Formula	Space group	System	Functional	Remark	Result
BiMnF$_6$ (bismuth manganese fluoride)	#14	-	ML-r2SCAN+U	-	conduction-band effective mass 4 m0
BaO$_6$SrTe$_2$	#4	-	ML-DFT-r2SCAN	without LO-TO splitting	highest Γ-point phonon frequency 783 cm-1
CuSnP	P-3m1	(0001) surface	ML-DFT-r2SCAN	-	CO adsorption energy using the regularized-restored SCAN (r²SCAN) functional -0.2 eV
intermetallic Ni$_3$Rh$_2$	#71	-	ML-DFT-r2SCAN	-	shear modulus 105 GPa